A fitted model's guesses for possibly hypothetical materials (not calculations)

Hf2ZrInB (P4/mmm), neutral Zr vacancy, Zr-rich by ML-r2SCAN → formation energy 3.3 eV
Au-Tl compound Au5Tl3 (Pbcm, orthorhombic), neutral missing Au atom, Au-rich by ML-r2SCAN → formation energy 0.1 eV
YSc4Hf5 (P4/mmm), neutral Y vacancy, Y-rich by ML-r2SCAN → formation energy 2.1 eV
Mg-Ir-Ag-Al compound Mg2Ir2AgAl5 (P4/mbm, tetragonal), neutral missing Mg atom, Mg-rich by ML-r2SCAN → formation energy 1.5 eV
Ca-Pt-Ni compound Ca2Pt2Ni (Fdd2, orthorhombic), neutral missing Ca atom, Ca-rich by ML-r2SCAN → formation energy 2.6 eV
plutonium zinc arsenide (PuZn3As3) (R-3, rhombohedral), neutral missing Zn atom, Zn-rich by ML-r2SCAN → formation energy 0.9 eV
BaCuIn2 (Cmcm), neutral In vacancy, In-rich by ML-r2SCAN → formation energy 1.2 eV
La3GaO6 (Cmc21), neutral Ga vacancy, Ga-rich by ML-r2SCAN → formation energy 7.9 eV